1. monoclinic Ca3PN3 [P2_1/c], V_N: ML-r2SCAN with HSE06 band edges (remark: further charges may be stable) acceptor level (0/−1) above Ev 2.13 eV
2. tetragonal MgCdSi2P4 [I-4], Li_Mg: ML-r2SCAN with HSE06 band edges (remark: further charges may be stable) acceptor level (0/−1) above Ev 0.18 eV
3. monoclinic CuMgS3 [C2/c], Zn_Cu: ML-HSE06 (remark: further charges may be stable) acceptor level (0/−1) above Ev 1.19 eV
4. monoclinic BaWO2F4 [P2/c], V_F: ML-r²SCAN (remark: further charges may be stable) acceptor level (0/−1) above Ev 5.50 eV
5. tetragonal MgSiP2 (magnesium silicon diphosphide) [I-42d], P_Si: ML-r2SCAN with HSE06 band edges (remark: further charges may be stable) acceptor level (0/−1) above Ev 2.01 eV
6. orthorhombic Rb4GeO4 [Cmcm], V_Ge: ML-HSE06 (remark: further charges may be stable) acceptor level (0/−1) above Ev 2.77 eV
7. monoclinic SiSe2 (silicon(IV) selenide) [P2_1/c], Al_Si: ML-r2SCAN+rVV10 with HSE06 band edges (remark: further charges may be stable) acceptor level (0/−1) above Ev 0.83 eV
8. SrSn(PO4)2 [C2/c], C on O's site: ML-HSE06 (remark: further charges may be stable) acceptor level (0/−1) above Ev 3.58 eV